Estimates, from a fitted model

# ML-estimated energy of formation [eV per atom]; ML-estimated bulk modulus [gigapascals]; ML-estimated average atomic volume [Å³]; ML-estimated Young's modulus [gigapascals]; ML-estimated heat conductivity [W/m·K]
Ag8ZrSe6 -0.40, 54, 22.0, 41.1, 0.270
LiMgH3 -0.32, 41, 9.34, 85, 6.5
ZnHClO -1.42, 33, 14.73, 40.3, 2.13
LiH2BrO3 -0.81, 22, 11.94, 31.8, 1.00
CuPSe2 -0.16, 46, 21.0, 58, 2.15
SePt -0.32, 100, 20.7, 72, 11.3
Pbcm TlPO2 -1.63, 25, 17.79, 33.2, 1.90
Mg2B (P-62c, No. 190) -0.10, 68, 15.71, 106, 78